## ZrTe (10-11) [P-6m2] deposited on MgO (100) [Fm-3m]
ML-r2SCAN+rVV10 results
remark: this method failed a lab check
ideal work of separation (W_sep): 0.92 J/m2

## Br6 Na3 Tl1 in #14
ML-HSE06 hybrid DFT results
predicted band gap: 2.67 eV